Neural-network predictions for real and hypothetical materials (not calculations).

When TiNb on amorphous ZrO2 is calculated with ML-r²SCAN (remark: a learned potential made the glass), the work of separation W_sep without relaxation is 4.2 J/m2.
We ran ML-r²SCAN on crystalline VW on amorphous HfO2 (remark: a learned potential made the glass) and found that its work of separation W_sep without relaxation is 3.2 J/m2.
We ran ML-r²SCAN on a crystalline In₃Cu electrode on amorphous hafnium oxide (remark: a learned potential made the glass) and found that its work of separation W_sep without relaxation is 0.4 J/m2.
When Tc3W on amorphous ZrO2 with 7 O/nm² between them is calculated with ML-r²SCAN (remark: a learned potential made the glass), the work of separation W_sep without relaxation is 2.8 J/m2.
When Hf3Ta on amorphous HfSiO4 is calculated with ML-r²SCAN (remark: a learned potential made the glass), the work of separation W_sep without relaxation is 3.1 J/m2.
When a Pt₃Os electrode on amorphous hafnium oxide is calculated with ML-r²SCAN (remark: a learned potential made the glass), the work of separation W_sep without relaxation is 1.6 J/m2.
When Pb3Ni on amorphous HfSiO4 with 7 O/nm² between them is calculated with ML-r²SCAN (remark: a learned potential made the glass), the work of separation W_sep without relaxation is 1.6 J/m2.
We ran ML-r²SCAN on a crystalline TaTiN₂ electrode on amorphous silica (remark: a learned potential made the glass) and found that its work of separation W_sep without relaxation is 0.4 J/m2.
When a BaSb electrode on amorphous alumina is calculated with ML-r²SCAN (remark: a learned potential made the glass), the work of separation W_sep without relaxation is 1.4 J/m2.
When PtAl on amorphous SiO2 is calculated with ML-r²SCAN (remark: a learned potential made the glass), the work of separation W_sep without relaxation is 0.7 J/m2.
We ran ML-r²SCAN on a crystalline VWN₂ electrode on amorphous silica (remark: a learned potential made the glass) and found that its work of separation W_sep without relaxation is 0.9 J/m2.
We ran ML-r²SCAN on AgMn on amorphous HfSiO4 (remark: a learned potential made the glass) and found that its work of separation W_sep without relaxation is 0.3 J/m2.
When a crystalline WZrN₂ electrode on amorphous alumina, with 2 O/nm² at the interface is calculated with ML-r²SCAN (remark: a learned potential made the glass), the work of separation W_sep without relaxation is 3.0 J/m2.
When a CdPt electrode on amorphous zirconia is calculated with ML-r²SCAN (remark: a learned potential made the glass), the work of separation W_sep without relaxation is 1.1 J/m2.
When a crystalline antimony electrode on amorphous alumina, with 4.5 O/nm² at the interface is calculated with ML-r²SCAN (remark: a learned potential made the glass), the work of separation W_sep without relaxation is 1.8 J/m2.
We ran ML-r²SCAN on a CrSi₃ electrode on amorphous hafnium oxide, with 7 O/nm² at the interface (remark: a learned potential made the glass) and found that its work of separation W_sep without relaxation is 2.9 J/m2.
When a crystalline yttrium electrode on amorphous alumina, with 7 O/nm² at the interface is calculated with ML-r²SCAN (remark: a learned potential made the glass), the work of separation W_sep without relaxation is 3.2 J/m2.
When a crystalline AlTc electrode on amorphous alumina, with 2 O/nm² at the interface is calculated with ML-r²SCAN (remark: a learned potential made the glass), the work of separation W_sep without relaxation is 2.2 J/m2.
We ran ML-r²SCAN on a largely disordered Hf₃Ru electrode on amorphous zirconia (remark: a learned potential made the glass) and found that its work of separation W_sep without relaxation is 4.6 J/m2.
When an AuZr electrode on amorphous hafnium oxide, with 4.5 O/nm² at the interface is calculated with ML-r²SCAN (remark: a learned potential made the glass), the work of separation W_sep without relaxation is 3.9 J/m2.
When Ag3Sn on amorphous HfO2 is calculated with ML-r²SCAN (remark: a learned potential made the glass), the work of separation W_sep without relaxation is 0.5 J/m2.
We ran ML-r²SCAN on a Pt₃Rh electrode on amorphous zirconia, with 7 O/nm² at the interface (remark: a learned potential made the glass) and found that its work of separation W_sep without relaxation is 2.0 J/m2.
We ran ML-r²SCAN on a Cr₃Y electrode on amorphous silica (remark: a learned potential made the glass) and found that its work of separation W_sep without relaxation is 2.5 J/m2.
When an AlCr electrode on amorphous zirconia is calculated with ML-r²SCAN (remark: a learned potential made the glass), the work of separation W_sep without relaxation is 2.2 J/m2.
When Nb3Al on amorphous SiO2 is calculated with ML-r²SCAN (remark: a learned potential made the glass), the work of separation W_sep without relaxation is 1.5 J/m2.
We ran ML-r²SCAN on a crystalline technetium carbide electrode on amorphous alumina (remark: a learned potential made the glass) and found that its work of separation W_sep without relaxation is 1.1 J/m2.
We ran ML-r²SCAN on a Lu₃Ti electrode on amorphous silica (remark: a learned potential made the glass) and found that its work of separation W_sep without relaxation is 3.6 J/m2.
When a crystalline TaWC₂ electrode on amorphous zirconia is calculated with ML-r²SCAN (remark: a learned potential made the glass), the work of separation W_sep without relaxation is 1.9 J/m2.
We ran ML-r²SCAN on a PdZr electrode on amorphous silica (remark: a learned potential made the glass) and found that its work of separation W_sep without relaxation is 2.0 J/m2.
We ran ML-r²SCAN on a Ta₃Ti electrode on amorphous zirconia (remark: a learned potential made the glass) and found that its work of separation W_sep without relaxation is 4.0 J/m2.
We ran ML-r²SCAN on Ga3Ta on amorphous HfO2 (remark: a learned potential made the glass) and found that its work of separation W_sep without relaxation is 0.9 J/m2.
We ran ML-r²SCAN on a Sb₃Y electrode on amorphous alumina (remark: a learned potential made the glass) and found that its work of separation W_sep without relaxation is 1.0 J/m2.